Approximate values from a learned model for real and hypothetical materials (not simulated directly).

a-HfSiO₄ covered by largely disordered Au₃Ir, with 7 interfacial O atoms per nm²
functional: ML-r2SCAN meta-GGA
remark: a learned potential made the glass
unrelaxed W_sep: 1.61 J/m2

cubic TiW (100) [bcc (100)] on an orthorhombic SrCaGe (001) substrate
functional: ML-r²SCAN+rVV10
remark: this method failed a lab check
work per unit area to separate the interface into two free surfaces: 1.74 J/m2